{"formula": "V8HgO21", "sg": "P-1, triclinic", "case": "Mo incorporated on the vanadium sublattice", "xc": "an ML model of the study of a defect (r²SCAN, against HSE06's band edges)", "remark": "further charges may be stable", "defect formation energy for a midgap Fermi level, minimized over the allowed atomic chemical potentials [eV]": -1.03}
{"formula": "non-crystalline silicon lanthanum boron tantalum oxide (Si0.52La0.2B0.16Ta0.12O1.88)", "xc": "ML-r²SCAN+rVV10", "remark": "a learned potential made the glass", "density [g/cm^3]": 3.91}
{"formula": "ZrMgRhAu", "sg": "F-43m", "xc": "ML-r2SCAN", "free-carrier plasma frequency [eV]": 5.53}
{"formula": "non-crystalline tantalum zirconium hafnium oxide (Ta0.41Zr0.31Hf0.28O2.205)", "xc": "ML-r2SCAN", "remark": "a learned potential made the glass", "εs": 20.2}
{"formula": "hexagonal Zr(0001)/orthorhombic Te2SO7(010)", "xc": "ML-r²SCAN+rVV10", "remark": "this method failed a lab check", "ideal work of separation (W_sep) [J m-2]": 3.38}
{"formula": "Pd6LaCa5", "sg": "Cmmm, orthorhombic", "case": "(100)-oriented surface", "xc": "ML-RPBE", "*NH adsorption energy ΔE from RPBE [eV]": -0.28}
{"formula": "RuNiTa4C", "sg": "F-43m, cubic", "xc": "ML-r2SCAN", "resistivity ρ at 300 K [micro-ohm cm]": 127}
{"formula": "Mg3Ag on amorphous HfO2", "xc": "ML-r2SCAN", "remark": "a learned potential made the glass; this method failed a lab check", "effective work function of the metal on the dielectric [eV]": 3.29}
{"formula": "La8SmGa4Pd", "sg": "Cmcm", "case": "(010) surface", "xc": "ML-r2SCAN", "vacuum work function [eV]": 2.71}
{"formula": "Ba3Zr2VO9", "sg": "C2/m", "xc": "ML-r²SCAN+U", "estimated bandgap [eV]": 1.11}
{"formula": "Ba3SrLa3", "sg": "P63/mmc", "xc": "ML-r2SCAN", "shear modulus [GPa]": 8.3}
{"formula": "a-ZrO2 with a crystalline NbReN2 overlayer, interfacial oxygen 2 nm⁻²", "xc": "ML-r2SCAN", "remark": "a learned potential made the glass; this method failed a lab check", "effective work function of the metal on the dielectric [eV]": 4.17}